# Properties predicted by machine learning for materials that may not exist (not simulated directly)

an ML model of the study of a defect (r2SCAN+rVV10, against HSE06's band edges) run on ordered In0.2Ga0.8S in #58, interstitial hydrogen atom (H_i) (remark: further charges may be stable) finished: formation energy of the defect with the Fermi level at mid-gap, under growth conditions that favour it = 1.4 eV
ML-r2SCAN with HSE06's shift run on amorphous La38B31Si18Ge13 oxynitride with 50% N (remark: a learned potential made the glass; this method failed a lab check) finished: estimated E_Tauc = 3.9 eV
ML-HSE06 + spin-orbit coupling run on In0.3125Al0.5625Ga0.125As/AlGaAs (Al content 12.5%) heterojunction, coherently strained to (001)-oriented AlAs0.6875Sb0.3125 (remark: this method failed a lab check) finished: conduction-band edge of Al0.125Ga0.875As above that of In0.3125Al0.5625Ga0.125As = -0.3 eV
ML-RPBE run on NaHg7 in #187, (21-30) surface finished: Ead of H using RPBE = 0.6 eV
ML-r²SCAN run on Ta8Si9SnMo3Os3 in #123 finished: formation enthalpy = -0.5 eV atom⁻¹
ML-r²SCAN run on Sr6PdSn2 in #166, (0001) surface finished: surface energy per unit area = 0.4 J/m^2
ML-HSE06 + spin-orbit coupling run on ZnTe/Cd0.125Mg0.875S0.4375Te0.5625 heterojunction, coherently strained to (001)-oriented In0.25Al0.75As (remark: this method failed a lab check) finished: conduction-band edge of Cd0.125Mg0.875S0.4375Te0.5625 above that of ZnTe = -0.4 eV
ML-DD-RSH-CAM run on KNaSiN2 in P21/m, interstitial Na (remark: further charges may be stable) finished: (0/+) donor level above the valence band = 4.7 eV